Machine-learning estimates, not calculations

## polar orthorhombic HfO2 [Pca21], nearest-neighbor pair of interstitial Na and C on the O site
surrogate HSE06 results
binding energy (positive if they attract) (C_O(-2) + Na_i(+1) → C_O–Na_i(-1)): 0.71 eV